Estimates, from a fitted model

Columns: ML-estimated bandgap [eV]; ML-estimated Debye temperature [kelvin]; ML-estimated volume per atom [Å^3]; ML-estimated high-frequency dielectric constant
CsAlTe₂ (cesium aluminum telluride) 2.8, 115, 40, 4.55
Cr₀.₉₈Pt₀.₀₂Br₂ (chromium platinum bromide) (Pnnm) 2.7, 160, 27, 3.95
TiRhSb (titanium rhodium antimonide) 1.4, 332, 18.6, 15.9
AlOP 2.3, 612, 13.3, 6.4
PdAg₂GeS₄ (Ama2) 1.6, 211, 21, 8.0
CrV₄S₈ (chromium vanadium sulfide) 0.26, 404, 16.6, 14.5
CsFeTe₂ (cesium iron telluride) 0.64, 140, 37, 7.0
Ag₁.₄₉Cu₁.₅₁PS₄ 2.4, 262, 19.3, 6.7
HgSc₂Se₄ (mercury scandium selenide) 1.0, 197, 25, 8.1
Sr₃Al₁₂Cr₂S₂₄ (strontium aluminum chromium sulfide) 2.5, 328, 22, 4.86
CsNi0.8Cu0.2F3 3.6, 249, 16.9, 2.22
Bi2Zr2O6.65N0.35 3.0, 360, 13.8, 5.6
Ba₂Sn(AsS₃)₂ 2.1, 216, 27, 5.7
RbFe(TeO₄)₂ 2.3, 331, 14.9, 3.67
Al₂.₈Ga₁.₂SiC₄ 2.3, 733, 11.5, 7.1
SnB₃ (tin boride) 1.5, 595, 12.0, 10.7
CeSO 2.2, 353, 18.2, 5.8
BaZn₄Cd₂Cu₃Se₁₀ 1.5, 224, 24, 6.7
NdCu₂AgO₃F₂ 1.8, 317, 12.7, 4.68
BaCoS₀.₉Te₀.₁O 1.2, 268, 19.9, 5.3
Ca3Ta2CuO9 2.8, 439, 12.0, 4.29
In₈Te₇O₅ 1.1, 162, 26, 8.2
CuGdO₂ (copper gadolinium oxide) 3.6, 298, 16.1, 4.57
Li₂Ru₀.₈₅As₀.₁₅O₃ 0.57, 502, 9.3, 6.4
V₂Ca₁.₆Ni₀.₄O₇ (vanadium calcium nickel oxide) 2.4, 453, 13.1, 3.75
CaPr₂O₄ (calcium praseodymium oxide) 4.7, 398, 15.3, 4.24
DySb2ClO4 2.4, 325, 16.0, 5.0
Cs0.6Rb0.4GdHgSe3 2.4, 151, 31, 6.1
Li₂CdPb₂S₆ (lithium cadmium lead sulfide) 1.7, 204, 23, 7.1
PrBr₄Cl 2.7, 138, 33, 3.73
Na₂GeWO₆ 3.6, 434, 11.9, 3.65
NdIn(FeO₃)₂ 1.8, 471, 11.7, 5.1